cubic KMgF$_{3}$ (110) deposited on cubic K$_{2}$O (110) / ML-r2SCAN+rVV10 with HSE06 band edges / valence band lineup (film measured from the substrate) -5.69 eV
Rh (111) in contact with Ni$_{2}$Si (101) / ML-r2SCAN+rVV10 (remark: this method failed a lab check) / ideal work of separation (W$_{sep}$) 4.51 J m⁻²